Surrogate-model predictions

{"formula": "anatase TiO2", "sg": "I41/amd", "case": "Cr interstitial with Zr occupying one Ti site as its nearest neighbour", "xc": "ML-HSE06", "neutral-state association energy [eV]": 0.03}
{"formula": "monoclinic ZrO2", "sg": "P21/c", "case": "complex of La on the Zr site and Sn in place of one Zr atom", "xc": "ML-estimated HSE06", "binding energy (positive if they attract) (Fermi level at mid-gap) [eV]": 0.24}
{"formula": "InGaZnO4", "sg": "P2/m", "case": "one Be atom in place of a host Ga atom immediately neighbouring Zr on the Zn sublattice, an ordered alloy", "xc": "ML-HSE06", "pair binding energy for a Fermi level at the conduction band's bottom [eV]": 0.89}
{"formula": "zircon (ZrSiO4)", "case": "Mo on Zr's site next to interstitial F", "xc": "surrogate HSE06", "binding energy of the +2 complex [eV]": -0.03}
{"formula": "fluorite CaF2", "case": "Ta atom at an interstitial site with charge +5", "xc": "estimated HSE06", "activation energy for migration [eV]": 3.3}
{"formula": "Si2N2O", "sg": "Cmc21", "case": "Pt migration by the interstitial mechanism, orthorhombic, charge +2", "xc": "estimated r2SCAN", "diffusion barrier [eV]": 0.97}
{"formula": "wurtzite AlN", "case": "Mn_Al-Se_N pair", "xc": "estimated HSE06", "binding energy when E_F lies at the conduction band's bottom [eV]": 1.07}
{"formula": "zinc-blende ZnTe", "case": "Y_Zn–V_Zn complex with charge -1", "xc": "ML-estimated r2SCAN", "activation energy for migration [eV]": 1.45}
{"formula": "α-quartz SiO2", "sg": "P3221", "case": "1NN complex of Ge substituting for Si with P substituting for Si", "xc": "estimated HSE06", "Fermi-level-dependent binding energy at the conduction band's bottom [eV]": 0.53}
{"formula": "zircon-type HfSiO4", "case": "C_O-Ti_Hf complex", "xc": "ML-HSE06", "energy gain upon C_O(+3) + Ti_Hf(0) → C_O–Ti_Hf(+3) [eV]": 1.36}
{"formula": "germanium", "case": "O substituting for Ge and the Li_i defect on neighbouring sites", "xc": "surrogate HSE06", "binding energy for all-neutral constituents [eV]": 1.18}
{"formula": "wurtzite GaN", "case": "Ag on Ga's site next to Na on Ga's site", "xc": "estimated HSE06", "binding energy of the neutral pair [eV]": 0.93}
{"formula": "bixbyite Sc2O3", "case": "complex of Ti at a site normally held by Sc and Y substituting for Sc at nearest-neighbour separation", "xc": "ML-predicted HSE06", "remark": "shallow levels aren't counted", "thermodynamic +1/0 level above the valence band [eV]": 4}
{"formula": "wurtzite ZnO", "case": "extra F atom between lattice sites next to a single Li atom replacing Zn", "xc": "estimated HSE06", "remark": "shallow levels aren't counted", "transition level above valence band (0/-1) [eV]": 0.95}
{"formula": "ferroelectric orthorhombic HfO2", "case": "K atom at an interstitial site beside interstitial K", "xc": "estimated HSE06", "stabilization energy of the pair in K_i(-1) + K_i(0) → K_i–K_i(-1) [eV]": 0.5}
{"formula": "c-BN", "case": "extra Li atom between lattice sites and a single O atom replacing N side by side", "xc": "ML-estimated HSE06", "equilibrium binding energy at the valence band's top [eV]": -1.14}
{"formula": "CdTe", "case": "Zr_int in the +2 charge state, zinc-blende", "xc": "ML-predicted r2SCAN", "hopping barrier for long-range diffusion [eV]": 1.18}
{"formula": "rock-salt MgO", "case": "F substituting for O paired with an empty Mg lattice site at nearest-neighbour distance", "xc": "ML-HSE06", "pair binding energy at total charge 0 [eV]": 1.02}
{"formula": "In2O3", "sg": "Ia-3", "case": "migration of interstitial C, bixbyite, charge +4", "xc": "estimated r2SCAN", "energy barrier for diffusion (excluding formation) [eV]": 1.69}
{"formula": "α-Al2O3", "case": "Sn on Al's site next to interstitial Cr", "xc": "ML-predicted HSE06", "remark": "shallow levels aren't counted", "0/-1 thermodynamic level (from VBM) [eV]": 6.03}
{"formula": "zinc-blende BAs", "case": "Mn at a B site next to a vacant B site", "xc": "ML-HSE06", "neutral binding energy [eV]": 0.67}
{"formula": "4H-SiC", "case": "Cd substituting for C paired with the C-on-Si substitution at nearest-neighbour distance", "xc": "estimated HSE06", "binding energy (attraction positive) for C_Si(0) + Cd_C(+1) → C_Si–Cd_C(+1) [eV]": 2.38}
{"formula": "β-Ga2O3", "case": "sulfur on the oxygen site paired with an oxygen atom at an interstitial site", "xc": "ML-estimated HSE06", "energy released by the reaction S_O(+4) + O_i(+1) → S_O–O_i(+5) [eV]": 1.26}
{"formula": "cubic GaP", "case": "C substituting for P with Cd occupying one Ga site as its nearest neighbour", "xc": "surrogate HSE06", "neutral binding energy [eV]": 0.02}